Approximate values: calculated results with some random noise added.

Note on the W_Hf–Si_Hf center in ordered Hf0.5Zr0.5O2 (Pc, #7, an ordered alloy): association energy ((Si_Hf-W_Hf)′ from Si_Hf^{×} + W_Hf′, isolated defects minus complex) with approximate PBE0 is 0.4 eV.
Note that the approximate HSE06 association energy ((C_O-F_O)^{•} from C_O^{×} + F_O^{•}, isolated defects minus complex) for the F_O–C_O center in alpha-quartz SiO2 (remark: C_O–F_O(+1) has rearranged away from the named sites) is about 0.6 eV.
Going by approximate HSE06, the association energy (Fermi level at the conduction band minimum, isolated defects minus complex) for the Li_Zn–Li_Zn center in wurtzite ZnO (P63mc, #186) (remark: Li_Zn probably holds its hole too weakly here) should be -0.74 eV.
For C on O's site next to N on O's site in α-quartz SiO2 (P3221) (remark: C_O–N_O(-3) may not be converged), the approximate r2SCAN association energy ((C_O-N_O)′′′ from C_O′′ + N_O′, isolated defects minus complex) is -1.13 eV.
The short answer is that the approximate HSE06 association energy ((F_O-Si_Hf)′′ from F_O^{×} + Si_Hf′′, isolated defects minus complex) for F on O's site next to Si on Hf's site in HfO2 (Pca21) (remark: some electrons of F_O–Si_Hf(-2) may be the host's own) is 0.75 eV.
In approximate HSE06, the association energy (Fermi level at the valence band maximum, isolated defects minus complex) associated with a vacancy of O next to interstitial H in θ-Al2O3 (C2/m) is -0.59 eV.
